Surrogate-model predictions

According to ML-estimated DFT-HSE06, La on Hf's site next to Li on Hf's site in monoclinic HfO2 (P21/c) has a complex binding energy (isolated defects minus complex) for (La_Hf-Li_Hf)^2- formed from La_Hf^1- + Li_Hf^1- of 0.87 eV.